{"formula": "MnSn₂O₃", "sg": "Pnma", "xc": "ML-r²SCAN+rVV10 shifted to the HSE06 gap", "estimated absorption threshold measured from the band-gap energy [eV]": 0.416}
{"formula": "KIn₁₀AgBi₆", "sg": "P6₃/mcm", "xc": "ML-r²SCAN+rVV10", "cohesion energy [eV per atom]": 2.61}
{"formula": "MnBiSeSCl", "sg": "P1", "xc": "ML-r²SCAN+rVV10", "net magnetization [μ_B/atom]": 0.000}
{"formula": "Co₃NiO₈", "sg": "Cc", "xc": "ML-r²SCAN+U", "shear-wave speed cs [km/s]": 3.74}
{"formula": "Ca₂HfMoO₆", "sg": "P2₁/c", "case": "(1 0 -1) surface plane", "xc": "ML-r²SCAN+U", "E − E_VBM of occupied surface states [eV]": 0.203}
{"formula": "Pt₃Sn(111) deposited on Fe2P-type Pd₂Si(10−11)", "xc": "ML-r²SCAN+rVV10", "interfacial distance [Å]": 1.74}
{"formula": "HfZrO4", "sg": "I41/a", "case": "(101) surface, from the bulk band edges", "xc": "ML-DFT-r2SCAN", "E_vac − E_CBM [eV]": 2.36}
{"formula": "USc6C6", "sg": "P1", "xc": "ML-DFT-r2SCAN", "ρ [g cm⁻³]": 5.16}
{"formula": "Ba₃In₂ZnO₉", "sg": "P-3m1", "xc": "ML-DFT-r2SCAN", "volume-normalised absorption cross-section of a small spherical particle in water over 700–1350 nm [μm²/μm³]": 27.8}
{"formula": "NiAl₂Cr₃S₈", "sg": "R3m", "case": "T = 300 K", "xc": "ML-DFT-r2SCAN", "thermal diffusivity of the lattice [mm²/s]": 4.7}
{"formula": "C₁₄H₁₉NO₃", "sg": "P2₁", "xc": "ML-r²SCAN+rVV10", "Young modulus [GPa]": 15.1}
{"formula": "Cmce KO(111) on Pnma SrCaSn(001)", "xc": "ML-r²SCAN+rVV10", "interfacial dipole shift [eV]": -2.37}
{"formula": "Zr₃Nb₄Ge₂", "sg": "P-62m", "xc": "ML-DFT-r2SCAN", "net magnetization [μ_B/atom]": 0.001}
{"formula": "RbFeSe₂", "sg": "C2/c", "xc": "ML-r²SCAN+rVV10 shifted to the HSE06 gap", "zero-frequency electronic refractive index": 2.36}
{"formula": "Pt2NiZn", "sg": "P-42c", "xc": "ML-DFT-r2SCAN", "cell volume per atom [Å³ per atom]": 13.7}
{"formula": "Sc₂Fe₃Ge₄Rh₃", "sg": "R-3m", "xc": "ML-DFT-r2SCAN", "vF,rms [×10⁵ m/s]": 2.44}
{"formula": "Hf₂GaAu₅", "sg": "Pbam", "xc": "ML-DFT-r2SCAN", "N(EF) [per eV per atom]": 0.378}
{"formula": "NaTl₇U₂O₁₀", "sg": "P1", "case": "substitutional nitrogen impurity at the oxygen site", "xc": "ML-r²SCAN, against HSE06's band edges", "ionization energy of the deepest defect level, measured from the nearer band edge [eV]": 0.70}
{"formula": "Y₂Mg₁₈Ti₂SnPd", "sg": "P-31m", "xc": "ML-DFT-r2SCAN", "elastic modulus c12 [GPa]": 32}
{"formula": "Hf₃Mg₄Cu₂F₂₄", "sg": "I-42m", "xc": "ML-r²SCAN and HSE06", "maximum thickness-shear electromechanical coupling coefficient k² [%]": 0.3}
{"formula": "CsNaMnBr₄", "sg": "P2₁/m", "xc": "ML-r²SCAN+U+rVV10", "energy separation to the next valence band of the same spin [eV]": 0.023}
{"formula": "lanthanum orthoniobate", "sg": "P2/c", "case": "substitutional phosphorus impurity at the niobium site", "xc": "ML-r²SCAN with HSE06 band edges", "remark": "further charges may be stable", "(+1/0) donor level below the conduction band [eV]": 4.03}
{"formula": "Ti4BeN3", "sg": "R-3m", "xc": "ML-DFT-r2SCAN", "imaginary dielectric function ε2 (interband only) at 1.5 eV": 26.2}
{"formula": "Ca₃Y₂Ti₂O₁₀", "sg": "P1", "xc": "ML-DFT-r2SCAN", "highest phonon frequency ω_max [cm⁻¹]": 807}